Compound  Symmetry  Functional  VBM depth below vacuum [eV]
Sr$_{4}$Sb$_{2}$O(0 0 1)  I4/mmm  ML-r2SCAN+rVV10  3.51